Machine-learning estimates, not calculations

At the ML-r2SCAN+rVV10 level, Nb$_{5}$Si$_{3}$(110) covered by RuO$_{2}$(100) shows a work of separation of 4.73 J/m^2.
According to ML-r2SCAN+rVV10, Sr$_{3}$SiO(010) covered by ScS(100) (remark: this method failed a lab check: work of separation) has a work of separation of 0.87 J/m^2.